Approximate values from a learned model for known or invented materials.

SiO$_2$/HfO$_2$ (amorphous, oxide dipole layer with Cs/Tb = 50/50) by ML-r2SCAN meta-GGA (remark: a learned potential made the glass; this method failed a lab check; the HfO2 is largely crystalline) → ΔVt -1.159 V
amorphous Nb$_{0.6}$Si$_{0.4}$O$_{2.3}$ gate dielectric on GaN by ML-r2SCAN with hybrid band edges (remark: a learned potential made the glass; this method failed a lab check) → electron injection barrier 1.16 eV